# Neural-network predictions (not calculations)

With ML-DFT (PBEsol), we obtain for the In7Cd11Pd2 (111) surface (P4/mmm, tetragonal) a specific surface energy of 0.6 J/m^2.
With ML-r2SCAN+rVV10, we obtain for the W2NbSe2S4 (11-20) surface (R3m, rhombohedral) a specific surface energy of 1.9 J/m^2.
Calculations on the ordered KI0.5Cl2.5 (01-111) surface (R-3m, rhombohedral) with ML-r2SCAN+rVV10 yield a specific surface energy of 0.2 J/m^2.
With ML-r2SCAN+rVV10, we obtain for the NbTe3Br (111) surface (C2/c, monoclinic) a specific surface energy of 0.2 J/m^2.
With ML-r2SCAN+rVV10, we obtain for the CuI3 (02-1) surface (P-1, triclinic) a specific surface energy of 0.2 J/m^2.
Calculations on the YZrN (001) surface (P4/nmm, tetragonal) with ML-DFT (r2SCAN) yield a specific surface energy of 1.1 J/m^2.
With ML-DFT (r2SCAN), we obtain for the Al2FeTi4O (10-17) surface (R3, rhombohedral) a specific surface energy of 2.0 J/m^2.
With ML-DFT (r2SCAN), we obtain for the Sr3Ti (10-11) surface (P6_3/mmc, hexagonal) a specific surface energy of 0.5 J/m^2.
Calculations on the ZnBa2P2 (021) surface (Ibam, orthorhombic) with ML-r2SCAN+rVV10 yield a specific surface energy of 0.7 J/m^2.
Calculations on the (101) surface of Pb16Ti15RuO48 (I4mm) with ML-DFT (r2SCAN) yield a specific surface energy of 0.9 J/m^2.
Calculations on the TiO5Te (101) surface (P2_12_12_1, orthorhombic) with ML-DFT (r2SCAN) yield a specific surface energy of 0.8 J/m^2.
With ML-DFT (r2SCAN), we obtain for the Co2YO4Cl (001) surface (P4/mmm, tetragonal) a specific surface energy of 0.3 J/m^2.